Values estimated by a neural network for materials that may not exist (not first-principles results).

According to ML-r2SCAN, a neutral N-site vacancy in Pa₂NiN₃ in No. 12 (in the nitrogen-rich limit) has an energy of formation of 3.27 eV.
According to ML-r2SCAN, a neutral Nb-site vacancy in Nb₄RuFe₃ in No. 123 (in the niobium-rich limit) has an energy of formation of 2.02 eV.
According to ML-r2SCAN, a neutral Au-site vacancy in Hf₂Au₂N in No. 166 (in the gold-rich limit) has an energy of formation of 0.98 eV.
At the ML-r2SCAN level, a neutral O-site vacancy in LuYO₃ in No. 161 (in the oxygen-rich limit) shows an energy of formation of 7.20 eV.
At the ML-r2SCAN level, a neutral O-site vacancy in Gd₂BeGa₂O₇ in No. 113 (in the oxygen-rich limit) shows an energy of formation of 4.40 eV.
According to ML-r2SCAN, a neutral Co-site vacancy in CoSn₄ in No. 87 (in the cobalt-rich limit) has an energy of formation of 0.59 eV.
According to ML-r2SCAN, a neutral K vacancy in RbK2OsO4 in I-4m2 (K-rich) has an energy of formation of 2.09 eV.
At the ML-r2SCAN level, a neutral S-site vacancy in LiMgAl₄V₆S₁₆ in No. 160 (in the sulfur-rich limit) shows an energy of formation of 3.00 eV.
According to ML-r2SCAN+rVV10, a neutral K-site vacancy in La₂KTe in No. 63 (in the potassium-rich limit) has an energy of formation of 0.96 eV.
At the ML-r2SCAN level, a neutral Sr-site vacancy in SrTiGe in No. 63 (in the strontium-rich limit) shows an energy of formation of 2.20 eV.
At the ML-HSE06 level, a neutral O-site vacancy in sodium tungstate in No. 227 (in the oxygen-rich limit) shows an energy of formation of 5.38 eV.
According to ML-r2SCAN, a neutral In-site vacancy in In₂Ta₄N₃ in No. 187 (in the indium-rich limit) has an energy of formation of 0.84 eV.